{"formula": "amorphous Si0.61Al0.28Ca0.11O1.339N0.274", "xc": "ML-r²SCAN+rVV10", "remark": "a learned potential made the glass", "formation energy per atom [eV/atom]": -2.72}